Values estimated by a neural network for known or invented materials (not simulated directly)

Compound; Space group; Functional; Hole effective mass mh* [m_e]
Li2MnSi4O10; P-1, triclinic; ML-r2SCAN; 31.7
ScWN3; C2/m, monoclinic; ML-r2SCAN; 1.24
K2Mn2TeO6; C2/m, monoclinic; ML-r2SCAN; 8.2
C11H12N4Ag3S; P-1, triclinic; ML-r2SCAN+rVV10; 4.1